At the ML-r2SCAN+rVV10 with HSE06 band edges level, Ag2GeO3(011) contacted by MoP(10-11) (remark: this method failed a lab check) shows an electron barrier height of -0.11 eV. According to ML-r2SCAN+rVV10 with HSE06 band edges, SnSe2(0001) contacted by PtSi(100) (remark: this method failed a lab check) has an electron barrier height of 0.21 eV. According to ML-r2SCAN+rVV10 with HSE06 band edges, SrO(100) contacted by TaAs2(10-1) (remark: this method failed a lab check) has an electron barrier height of 3.48 eV. At the ML-r2SCAN+rVV10 with HSE06 band edges level, P63/mmc PdTe(10-10) on R-3m AgScO2(01-12), fit 3 (remark: this method failed a lab check) shows an electron barrier height of 2.14 eV. According to ML-r2SCAN+rVV10 with HSE06 band edges, CuGaTe2(110) contacted by tetragonal MoO2(001) (remark: this method failed a lab check) has an electron barrier height of 0.86 eV. At the ML-r2SCAN+rVV10 with HSE06 band edges level, B6As(10-11) contacted by TiC(100) (remark: this method failed a lab check) shows an electron barrier height of 1.48 eV. According to ML-r2SCAN+rVV10 with HSE06 band edges, Im-3m Nb(100) on P3121 Se(10-10) (remark: this method failed a lab check) has an electron barrier height of 1.21 eV. According to ML-r2SCAN+rVV10 with HSE06 band edges, Pm-3m ZrRh3(100) on R-3m RbLuO2(0001) (remark: this method failed a lab check) has an electron barrier height of 4.37 eV. At the ML-r2SCAN+rVV10 with HSE06 band edges level, Sb2Te2Se(0001) contacted by WB2(0001) (remark: this method failed a lab check) shows an electron barrier height of -0.33 eV. At the ML-r2SCAN+rVV10 with HSE06 band edges level, AlInAs2(112) [zincblende (110)] contacted by NbSe2(0001) (remark: this method failed a lab check) shows an electron barrier height of 0.96 eV. At the ML-r2SCAN+rVV10 with HSE06 band edges level, LaSF(001) contacted by TiW(111) [bcc (111)] (remark: this method failed a lab check) shows an electron barrier height of -0.21 eV. According to ML-r2SCAN+rVV10 with HSE06 band edges, Im-3m Fe(100) on F-43m ZnSe(100) (remark: this method failed a lab check) has an electron barrier height of 1.24 eV. At the ML-r2SCAN+rVV10 with HSE06 band edges level, ZrGeTe4(010) contacted by monoclinic MoO2(010) (remark: this method failed a lab check) shows an electron barrier height of 0.73 eV. At the ML-r2SCAN+rVV10 with HSE06 band edges level, Sm2O2Se(01-11) contacted by Nb(110) (remark: this method failed a lab check; 4f levels left out) shows an electron barrier height of 0.68 eV. According to ML-r2SCAN+rVV10 with HSE06 band edges, C2/m NbSb2(20-1) on P21/c La2SiO5(10-1) (remark: this method failed a lab check) has an electron barrier height of 3.15 eV. According to ML-r2SCAN+rVV10 with HSE06 band edges, La2O2Te(102) contacted by Au(111) (remark: this method failed a lab check) has an electron barrier height of 2.20 eV.